Estimates, from a fitted model

# ML-estimated phononic thermal conductivity [W/(m K)]; ML-estimated shear modulus [gigapascals]
TmCoBi intermetallic (F-43m): 3.5 45
TiSrTe3: 1.2 16
rubidium strontium antimonide (RbSrSb): 1.0 11
TbAs2Ru2: 5.2 64
Al1 Se3 Si1: 4.0 20
As1 K3 Se11 Tl2: 0.50 9
Bi6Ca5In2 intermetallic: 0.9 18
calcium silver sulfide (CaAg2S2) (Pnma): 1.1 25
LuNi0.8Co0.2Sb: 3.8 61
RbCaSb: 1.4 11
Ge2 Ru1: 4.4 90
Ir1 Sb2 Te1: 4.0 48
barium aluminum silver telluride (BaAlAgTe3): 0.75 17
Cu0.01Bi2Te1.8Se0.2S: 0.67 19
praseodymium copper antimonide (PrCuSb): 3.8 42
BaAg2Se2: 0.8 18
Cu0.0095Fe0.0005Bi2Te3: 1.0 18
calcium iron rhodium antimonide (Ca0.98Fe3.95Rh0.05Sb12.08): 1.6 52
As2 Cu1 Eu1: 2.5 32
cesium copper arsenide (CsCuAs): 1.6 15
iron boride (FeB3): 33 170
lanthanum cerium iron antimonide (La0.8633Ce0.0267Fe4Sb12.02): 1.5 59
Cs2ZnSn0.8Ta0.2S4: 0.69 10
cadmium tin antimonide (CdSnSb2): 2.7 18
Ca0.94Co3.98Fe0.02Sb12.07: 2.1 53
strontium europium iron antimonide (Sr0.768Eu0.192Fe4Sb11.94): 1.6 50
Ge1 Lu1 Nb3 Te7: 1.2 34
B1 Cl11 S3 (P2_1/c): 0.8 4.0
InN0.45P0.55: 30 42
Al4As8Cd2Sb2Sr7: 1.2 30
HfSb2Te4: 0.68 20
La0.89Fe4Sb7.212Ge4.808: 1.9 60